Neural-network predictions for known or invented materials (not first-principles results):

crystal & symmetry & case & method & remark & result \\
\hline
β-TlB$_{3}$O$_{5}$ & - & - & ML-r²SCAN+rVV10 & - & K$_{0}$ 36.9 GPa \\
InAs/GaAs interface on GaAs(001) & - & - & ML-HSE06+SOC & this method failed a lab check & valence band offset (InAs relative to GaAs) 0.36 eV \\
AmBiBr & P4/nmm & (101) surface & ML-r²SCAN+rVV10 & - & work function Φ 3.92 eV \\
zinc aluminum tin nitride (Zn$_{3}$Al$_{8}$Sn$_{3}$N$_{14}$) & No. 67 & - & ML-r²SCAN+rVV10 & - & K$_{0}$ 185 GPa \\
nickel silicide (Ni$_{3}$Si) & No. 86 & (201) surface plane & ML-PBEsol & - & work function Φ 4.99 eV \\
Y$_{6}$Hf$_{2}$Mg$_{9}$In$_{10}$Rh$_{3}$ & No. 71 & - & ML-r2SCAN & - & bare plasma frequency ω$_{pl}$ 2.33 eV \\
MnSbO$_{2}$ & No. 13 & - & ML-HSE06 & - & predicted electronic band gap 0.00 eV \\
Nb$_{3}$TcNi$_{15}$Pt$_{18}$ intermetallic & No. 123 & - & ML-r2SCAN & - & modulus of rigidity 102 GPa \\
amorphous Sb33Ge15S48Se4 & - & - & ML-r²SCAN+rVV10 & a learned potential made the glass & volumetric mass density 4.12 g/cm³ \\
BL Nb$_{2}$CuSe$_{4}$ & - & - & ML-r²SCAN+rVV10 & this method failed a lab check & separation work 0.402 J/m^2 \\
aluminum containing dissolved chlorine at 400 kelvin & - & - & ML-r2SCAN & - & GB segregation free energy -1.40 eV \\
samarium chromium phosphide (Sm$_{3}$CrP$_{5}$) & No. 156 & (01$\bar{1}$1) surface plane & ML-PBEsol & - & surface energy per unit area 0.93 J/m^2 \\